Estimates for ideal, clean interfaces

ML-predicted r²SCAN+rVV10 predicts that a film of aluminum(100) on tungsten carbide (112̄0) has a work of separation of 3.78 J/m². ML-predicted r²SCAN+rVV10 predicts that P63/mmc Ti2AlC(0001) on Fm-3m Co2MnGa(100) has a work of separation of 5 J/m². ML-predicted r²SCAN+rVV10 predicts that a film of zinc selenide (110) on zinc gallium telluride (100) has a work of separation of 0.17 J/m². ML-predicted r²SCAN+rVV10 predicts that a film of technetium(101̄1) on titanium aluminide (110) has a work of separation of 4.81 J/m². ML-predicted r²SCAN+rVV10 gives gallium(010) on ditantalum silicide (112) (remark: this method has passed no lab check, and failed one on pairs that react) a work of separation of 2.9 J/m². ML-predicted r²SCAN+rVV10 gives a film of terbium(101̄0) on titanium trialuminide (112) a work of separation of 2.52 J/m². ML-predicted r²SCAN+rVV10 gives a film of sodium chloride (110) on calcium sulfide (100) a work of separation of 0.47 J/m². ML-predicted r²SCAN+rVV10 predicts that a film of copper indium oxide (011̄2) on sodium oxide (111) has a work of separation of 0.62 J/m². ML-predicted r²SCAN+rVV10 predicts that a film of Co₂AlSi₂(112̄0) on AlGaAs₂(100) [zincblende (110)] (remark: this method failed a lab check: work of separation) has a work of separation of 1.6 J/m². ML-predicted r²SCAN+rVV10 gives I4/mmm Sm2O2Te(102) on I4/mmm Sr2ZnN2(001) a work of separation of 1.01 J/m². ML-predicted r²SCAN+rVV10 predicts that a film of tetragonal molybdenum dioxide (100) on zirconium diboride (112̄0) has a work of separation of 2.52 J/m². ML-predicted r²SCAN+rVV10 predicts that a film of Hf₂N₂S(011̄1) on NaHoS₂(101̄4) has a work of separation of 0.61 J/m².